Estimated by a model fitted to DFT

* β-Si3N4, one La atom in place of a host Si atom in the first coordination shell of the Ta_Si substitutional defect: surrogate HSE06 energy gain upon La_Si(-1) + Ta_Si(-1) → La_Si–Ta_Si(-2) 0.01 eV